According to ML-r²SCAN, the (031) surface of In5As3P2 (Imm2) has an IP of 5.2 eV.
According to ML-r²SCAN, the (11-20) surface of Li6O2(O2) (P3m1) has an IP of 4.0 eV.
At the ML-r2SCAN+rVV10 level, PbCH5SBr3(011) (Pm) shows an IP of 6.3 eV.
At the ML-r²SCAN level, CsFe4Te4(100) (C2/c) shows an IP of 3.7 eV.
According to ML-r2SCAN+rVV10, the (100) surface of HgCd2Te2S (Cmc21) has an IP of 5.6 eV.
At the ML-r2SCAN+rVV10 level, SnV2Br6(0001) (P-3m1) shows an IP of 5.2 eV.
At the ML-r²SCAN level, CsAlTe2(111) (C2/c) shows an IP of 4.6 eV.
According to ML-r²SCAN, the (001) surface of CdZnSe2 (Pna21) has an IP of 5.9 eV.
According to ML-r²SCAN, Ca7ZrN6(011) (Ibam) has an IP of 2.5 eV.
According to ML-r²SCAN, BaZnGeSe4(031) (I222) has an IP of 5.7 eV.
At the ML-r²SCAN level, the (100) surface of SrSiN2 (P21/c) shows an IP of 2.2 eV.
According to ML-r2SCAN+rVV10, ordered In0.5Al0.5Te(001) (C2/c) has an IP of 4.9 eV.
According to ML-r²SCAN, La2ScFeO6(112) (P21/c) has an IP of 5.3 eV.
At the ML-r²SCAN level, the (100) surface of Sb2WO8 (P21/c) shows an IP of 8.4 eV.
According to ML-r2SCAN+rVV10, the (10-11) surface of Mg2OS (P3m1) has an IP of 5.5 eV.
According to ML-r2SCAN+rVV10, Mg3Nb2O8(100) (Cmce) has an IP of 7.8 eV.
According to ML-r²SCAN, SrPb2Cl6(110) (Pnnm) has an IP of 7.3 eV.
According to ML-r²SCAN, AgInS2(010) (Pmc21) has an IP of 5.8 eV.
According to ML-r²SCAN, GeO2(20-1) (C2/c) has an IP of 8.4 eV.
According to ML-r2SCAN+rVV10, BaHgIn2Te4(101) (P4/nbm) has an IP of 5.0 eV.
At the ML-r²SCAN level, Mg3Be2Te5(30-1) (C2) shows an IP of 5.9 eV.
According to ML-r²SCAN, the (001) surface of Ba3Y2(AsO4)4 (P21/c) has an IP of 6.0 eV.
According to ML-r²SCAN, B(01-18) (R-3m) has an IP of 4.9 eV.
At the ML-r2SCAN+rVV10 level, the (0001) surface of CaPbSe2 (R-3m) shows an IP of 4.5 eV.